1. BiFeO3(11-20) (R3c) grown on CuInS2(110) (I-42d): ML-r2SCAN+rVV10 with HSE06 band edges barrier height for holes going from BiFeO3 to CuInS2 -1.59 eV